A machine-learned model estimated all of the following values to approximate the stated functional; they are not calculations or measurements. Some random noise has been added.

Based on ML-predicted HSE06 hybrid DFT, the binding energy (positive if they attract) (between neutral defects) for a tin–chlorine defect pair (Sn(Si)–Cl(i)) in diamond cubic Si (Fd-3m) is estimated at -1.0 eV.
Note that the ML-predicted r2SCAN meta-GGA relaxed separation energy per unit area for Ni(111) deposited over oxygen impurities at 5.8e14 cm⁻² on matlockite-structured LaOBr(001) (remark: not checked against measurements) is 0.51 J/m2.
Note on manganese at an interstitial site at the interface between Hf2Cu and SiGe(110) (remark: an idealized interface): bulk-to-interface transfer energy (dopant energy at the best interface site minus that in the semiconductor) with ML-predicted r2SCAN meta-GGA is -2.3 eV.
The ML-predicted r2SCAN meta-GGA functional places the segregation energy per atom (most stable interface position minus a position inside the semiconductor) for boron at an interstitial site at an interface site in the Ti/SiGe(110) stack (remark: an idealized interface) at -3.3 eV.
The ML-predicted r2SCAN meta-GGA dopant segregation energy (best interface site relative to the semiconductor interior, negative if the interface is preferred) for substitutional selenium at the plane of contact between BeAu (relaxed from COD 1510595) and Si(111) (remark: an idealized interface) is -1.3 eV.
The film-substrate work of separation (including relaxation, with the impurity remaining on the surface where it is more stable) that ML-predicted r2SCAN meta-GGA assigns to RuAl(110) on rutile-structured IrO2(110) with 6.7 atoms of hydrogen per square nanometre where the two meet (remark: not checked against measurements) is 1.8 J/m2.
This section concerns substitutional gallium on the Si site at the interface between CuS2 (relaxed from COD 9000742) and Si(100) (remark: an idealized interface), whose segregation energy (negative when the best interface site is more stable than a site inside the semiconductor) in ML-predicted r2SCAN meta-GGA is about -0.9 eV.
Method: ML-predicted r2SCAN meta-GGA; property: interfacial work of separation; structure: the In(101)/TaN-ended ε-Fe2N-structured Ta2N(11-21) boundary decorated with 9.8e14 boron atoms per square centimetre (remark: not checked against measurements); value: 1.78 J/m2.
At the ML-predicted r2SCAN meta-GGA level, the work of adhesion (energy per area to part the interface into relaxed surfaces, leaving the impurity where the energy is lower) for Ag(001) deposited over 11.0 atoms/nm² of carbon on ζ-Fe2N-structured V2C(110) (remark: not checked against measurements) is 0.77 J/m2.
Our ML-predicted r2SCAN+rVV10 estimate of the work of separation (relaxed separated slabs minus the joined interface, per unit area, with the impurity on its preferred side) for the Pb(001)/lithium niobate-structured LiNbO3(11-20) stack with zirconium impurities at 7.3e14 cm⁻² between the layers (remark: this method failed a lab check: a work of adhesion's change between two substrates) is 1.2 J/m2.
ML-predicted r2SCAN meta-GGA predicts the solute segregation energy (energy with the dopant at its preferred interface site less that with it in the semiconductor) for a single tellurium atom replacing Si where MoNi4 meets Si(111) (remark: an idealized interface) to be -2.1 eV.
The entry for Pb(111) deposited over oxygen impurities at 4.7e14 cm⁻² on rock salt-structured MgO(110) (remark: not checked against measurements) records the ML-predicted r2SCAN meta-GGA impurity-modified work of separation as 0.7 J/m2.
ML-predicted HSE06 hybrid DFT puts the binding energy of the added interstitial for the complex formed when an interstitial vanadium atom joins a monovacancy with three As substituted in its first shell in Si (remark: all defects neutral) at about 2.16 eV.
We report the ML-predicted r2SCAN meta-GGA relaxed work of separation (cost per unit area of detaching the film, with the impurity on the more favourable face) for an interface holding nitrogen at an areal density of 2.6 nm^-2 between Rh(111) and HfO2(001) (tetragonal zirconia type) (remark: not checked against measurements) as about 0.9 J/m2.
Method: ML-predicted HSE06 hybrid DFT; property: complex binding energy (energy cost of separating the pair) for neutral defects; structure: the (Ag_Si + Pd_i) complex in silicon; value: 1.7 eV.
Entry for the Pb(001)/Fe2P-structured Pd2Si(10-11) stack with nitrogen at a coverage of 1.43 ML between the layers (remark: this method has passed no lab check, and failed one on pairs that react): ML-predicted r2SCAN+rVV10 work of separation (relaxed separated slabs minus the joined interface, per unit area, with the impurity on its preferred side) = about 0.4 J/m2.
The ML-predicted r2SCAN+rVV10 relaxed interfacial work of separation for Pd(001) deposited over a sheet density of 1.3e15 boron atoms per cm² on wurtzite-structured ZnO(10-10) (remark: this method failed a lab check: a work of adhesion's change between two substrates) is 2.6 J/m2.
